Surrogate-model predictions

[ML-predicted r2SCAN+rVV10] interface between CuZn(110) and Si-terminated Mo5Si3(110) (W5Si3 structure) (remark: this method has passed no lab check, and failed one on pairs that react): reversible work per unit area to separate the interface into two free surfaces = 2.59 J/m²